Estimates from a network trained on simulations for real and hypothetical materials (not calculations):

MgSe (I-43m), (110) surface by ML-r2SCAN+rVV10 -> IP 6.5 eV
Pt3Sn (111) coating on Li-terminated γ-LiAlO2-type LiAlO2 (101) by ML-r2SCAN+rVV10 with HSE06 band edges -> barrier height ΦBn 3.3 eV
Am2Ta2O7 (#227) by ML-r2SCAN -> predicted band gap Eg 0.0 eV
LiCuO (I4/mmm), F on O's site by ML-r2SCAN with HSE06 band edges (remark: further charges may be stable) -> (0/1-) thermodynamic transition level above the valence band edge 1.5 eV
CaNiZnF6 (#163) by ML-HSE06 -> ε_inf 2.2
BiRuF7 (#8), at 300 K by ML-r2SCAN+rVV10 -> lattice thermal conductivity κl in the absence of isotopic disorder 1.2 W m⁻¹ K⁻¹
CaZr2O5 (#55) by ML-r2SCAN, quasi-harmonic to first order -> r2SCAN-calculated average linear thermal expansivity at T = 300 K 10 ppm/°C
Ba2MnNi3As4 (#115) by ML-r2SCAN -> formation enthalpy -0.7 eV/atom
amorphous zirconium scandium hafnium niobium oxide (Sc/(Zr+Sc+Hf+Nb) = 0.14, Hf/(Zr+Sc+Hf+Nb) = 0.13, Nb/(Zr+Sc+Hf+Nb) = 0.08) by ML-r2SCAN with HSE06's shift (remark: a learned potential made the glass; this method failed a lab check) -> predicted optical band gap (Tauc) 4.7 eV
crystalline V3TaN4 on amorphous Al2O3 by ML-r2SCAN (remark: a learned potential made the glass) -> unrelaxed work of separation 1.4 J/m^2
cubic ZnS (110) with an orthorhombic Ni2Si (101) overlayer by ML-r2SCAN+rVV10 with HSE06 band edges (remark: this method failed a lab check) -> barrier height ΦBn 1.4 eV
CaTa2O6 (#136) by ML-HSE06, on the structure from r2SCAN+U -> ε_inf 4.3